Predictions of a model fitted to DFT for real and hypothetical materials (not simulated directly).

| Compound | Symmetry | Case | Method | Remark | Result |
|---|---|---|---|---|---|
| Cs3ScF6 | P4/mnc | - | ML-DFT-r2SCAN | - | effective mass of holes 8 mₑ |
| Cs2ScV3F12 | R-3m | - | ML-r²SCAN+U | without LO-TO splitting | ω_max(Γ) 559 1/cm |
| W(110)–Mo-terminated MoC(0001) (tungsten carbide type) interface | - | - | ML-r²SCAN+rVV10 | this method failed a lab check | separation work 5.8 J m⁻² |
| SmAgUO5 | Pccm | - | ML-r²SCAN and r²SCAN+rVV10 | - | total (electronic + ionic) dielectric constant 16 |
| amorphous Si0.51Al0.34Sc0.08Sr0.07O0.914N0.537 | - | - | an ML model of a learned potential | - | density (d) 3.0 g cm⁻³ |
| Cd(10-10)/MoSe2 monolayer contact | - | - | ML-r²SCAN+rVV10 with HSE06 band edges | this method failed a lab check | electron Schottky barrier 0.5 eV |
| Lu3LaO3N2 | Pmmm | (011) surface | ML-DFT-r2SCAN | - | valence band maximum below the vacuum level 3.8 eV |
| Rh4Zn3Sn(112) surface | P4/mmm | - | ML-DFT-r2SCAN | - | H adsorption energy (r2SCAN) -0.7 eV |
| YO2(201) surface | Pnma | - | ML-DFT-r2SCAN | - | valence band maximum below the vacuum level 5.1 eV |
| RbBiCu2Cl6 | R-3 | - | ML-r²SCAN+rVV10 | - | effective mass of holes 20 mₑ |
| amorphous 66.7Sc2O3–18.3ZnO–15HfO2 (mol%) | - | - | ML-r²SCAN+rVV10 | a learned potential made the glass | Young's modulus 137 GPa |
| amorphous SiO2/HfO2 with an oxide layer of 75% Po and 25% Pb | - | - | ML-DFT-r2SCAN | a learned potential made the glass; this method failed a lab check; the HfO2 is largely crystalline | ΔVth -0.85 V |
| Ba3Be2O5 | P2_1/c | - | ML-DFT-r2SCAN | - | optical dielectric constant calculated with r2SCAN 3.5 |
| interface between Pt2Ge and Cd2SeTe(001) | - | - | ML-r²SCAN with HSE06 band edges | this method failed a lab check | electron Schottky barrier 0.2 eV |
| La2Ga7(10-11) surface | P-3m1 | - | ML-DFT-r2SCAN | - | electron work function 3.8 eV |
| CaY2BeO5 | P2_1/c | - | ML-DFT-HSE06 | - | predicted Eg 5.8 eV |
| InBa4Si2(110) surface | Cmmm | - | ML-DFT-r2SCAN | - | electron work function 2.2 eV |
| Yb on F-terminated diamond(110) | - | - | ML-r²SCAN with HSE06 band edges | this method failed a lab check | electron Schottky barrier 0.9 eV |
| Zr3MoN6 | Ia-3 | - | ML-DFT-r2SCAN | - | bulk modulus B0 234 GPa |
| junction between β-Al1.25In0.5Ga0.25O3 and β-AlxIn1−xGaO3 (x = 0.75) on β-Ga2O3(010) | - | - | an ML model of a dielectric-dependent hybrid + spin-orbit coupling | this method failed a lab check | conduction band offset of β-Al0.75In0.25GaO3 with respect to β-Al1.25In0.5Ga0.25O3 0.1 eV |
| amorphous Hf87Al13 oxynitride with 5% N | - | - | ML-r²SCAN+rVV10 | a learned potential made the glass | Young's modulus 156 GPa |
| amorphous Zr69W31 oxide | - | - | ML-DFT-r2SCAN | a learned potential made the glass | total dielectric constant (electronic + ionic) 18 |
| TiIrBe4 | F-43m | - | ML-DFT-r2SCAN | - | enthalpy of formation -0.6 eV per atom |
| BaSe(100) with a LaCd(111) overlayer | - | - | ML-r²SCAN+rVV10 with HSE06 band edges | this method failed a lab check | electron Schottky barrier 0.2 eV |
| SmIn3(BO3)4 | R32 | - | ML-r²SCAN+U and HSE06 | - | electronic contribution to the dielectric constant 3.2 |
| crystalline Nb3Pt on amorphous HfO2 | - | - | ML-DFT-r2SCAN | a learned potential made the glass | unrelaxed Wad 3.3 J m⁻² |
| ZrHf3Si4 | Pmmn | - | ML-DFT-r2SCAN | - | enthalpy of formation -0.8 eV per atom |
| Ba2Ca5Ni4Sn3 | R-3m | - | ML-DFT-r2SCAN | - | unscreened plasma frequency 2.1 eV |
| Fm-3m PbS(100) on R-3m Sb2Te3(0001) | - | - | ML-r²SCAN+rVV10 with HSE06 band edges | - | valence band offset of PbS with respect to Sb2Te3 0.3 eV |
| Rh2SnSb | Pmn2_1 | - | ML-PBEsol + spin-orbit coupling | - | intrinsic resistivity at 300 K 25 μΩ cm |
| Sc3PdAuIn3(21-30) surface | P-6 | - | ML-DFT-r2SCAN | - | surface formation energy 1.3 J m⁻² |
| Y4CoAg2Au2Se11 | P4/mnc | Se and Y on each other's sites, charge: 0 | ML-DFT-r2SCAN | - | defect formation energy E_form of a closely spaced antisite pair 2.8 eV |